Estimated by a model fitted to DFT

At the surrogate r2SCAN+rVV10 level, monoclinic ZrO2(111) with a HfN(100) overlayer (remark: this method failed a lab check: work of separation) shows a work of separation of 1.88 J/m².
At the surrogate r2SCAN+rVV10 level, R-3m PdCoO2(01-12) on Pm-3m SrTl(110) shows a work of separation of 2 J/m².
At the surrogate r2SCAN+rVV10 level, HfMo2(111) with a Mo(110) overlayer shows a work of separation of 5.74 J/m².
At the surrogate r2SCAN+rVV10 level, P63mc GaN(11-20) on R3c BiAlO3(11-20) shows a work of separation of 1.91 J/m².
According to surrogate r2SCAN+rVV10, ZnSe2(100) with an ErSb(100) overlayer (remark: this method failed a lab check: work of separation) has a work of separation of 0.98 J/m².
At the surrogate r2SCAN+rVV10 level, V3S(110) with an Ir2Si(010) overlayer shows a work of separation of 3.81 J/m².
According to surrogate r2SCAN+rVV10, P63/mmc Mo2GaC(0001) on I4/mmm Y2BiO2(101) has a work of separation of 2.24 J/m².
At the surrogate r2SCAN+rVV10 level, a film of Ca(001) on Nb2C(01−12) (anti-CdI2 structure) (remark: this method has passed no lab check, and failed one on pairs that react) shows a work of separation of 1.94 J/m².